Machine-learning estimates, not calculations

ZnO, interstitial Ru (Ru_{i}) diffusion, 2+ charge state by ML-estimated DFT-HSE06 -> migration barrier 1.51 eV